Predictions of a model fitted to DFT (not calculations):

At the ML-r²SCAN+rVV10 level, Ba2CaWO6(110) (I4/m)/CoGe2(201) (Cmce) (remark: this method failed a lab check) shows a work of separation of 1.24 J/m².